Approximate values from a learned model for real and hypothetical materials.

At the ML-r²SCAN level, HfSc2Ta2NbB4 in Amm2 shows an elastic constant (C66) of 174.9 GPa.
At the ML-r2SCAN+U level, NiSb₃O₆ in P4₂ shows an elastic constant (C66) of 33.7 GPa.
According to ML-r²SCAN, Cu₃Ir₇Pt₅Rh₃ in Pmmm has an elastic constant (C66) of 171.9 GPa.
According to ML-r²SCAN, Dy2Ru2Al in Immm has an elastic constant (C66) of 48.0 GPa.
At the ML-r²SCAN level, HfZrGa₃Ir₃ in Pmm2 shows an elastic constant (C66) of 91.7 GPa.
At the ML-r²SCAN level, LaPd₃P in Aea2 shows an elastic constant (C66) of 38.2 GPa.
According to ML-r²SCAN, KC₄O₃N₂H₄I in P-1 has an elastic constant (C66) of 6.6 GPa.
At the ML-r²SCAN level, La₂AlIn₃Sn₁₆ in Cmmm shows an elastic constant (C66) of 20.3 GPa.
According to ML-r²SCAN, MnCu₃Al₄ in P4/mmm has an elastic constant (C66) of 93.9 GPa.
At the ML-r²SCAN level, Mg₅Pt₄ in I4/mmm shows an elastic constant (C66) of 48.4 GPa.
According to ML-r²SCAN, WIrAl₅ in P4/mmm has an elastic constant (C66) of 65.9 GPa.
At the ML-r²SCAN level, Sc₃Ni₄P₄ in Immm shows an elastic constant (C66) of 101.5 GPa.
At the ML-r2SCAN+rVV10 level, CuHgXeBr₃O in Pmma shows an elastic constant (C66) of 9.3 GPa.
According to ML-r²SCAN, Ba₂PtGe₂Si in Fmmm has an elastic constant (C66) of 28.4 GPa.
At the ML-r²SCAN level, Ca₂RuOsO₆ in C2/m shows an elastic constant (C66) of 54.0 GPa.
At the ML-r²SCAN level, Zr₄Ni₂In₅ in P2/m shows an elastic constant (C66) of 64.0 GPa.
According to ML-r²SCAN, YScPt₂ in P4/mmm has an elastic constant (C66) of 45.7 GPa.
According to ML-r²SCAN, KTmZrSe₄ in Pc has an elastic constant (C66) of 25.4 GPa.
According to ML-r²SCAN, YVO₄ in P2/c has an elastic constant (C66) of 50.5 GPa.
According to ML-r2SCAN+rVV10, Y4SnP2Se in P2/m has an elastic constant (C66) of 47.9 GPa.
According to ML-r²SCAN, Cu₂Ni₇Bi₅Pd₄Au in C222 has an elastic constant (C66) of 39.0 GPa.
At the ML-r²SCAN level, NaPO3 in P21/c shows an elastic constant (C66) of 24.4 GPa.
At the ML-r²SCAN level, YCo₂GeSi in I4mm shows an elastic constant (C66) of 105.2 GPa.
According to ML-r²SCAN, Gd(OH)2Cl in P21/m has an elastic constant (C66) of 39.5 GPa.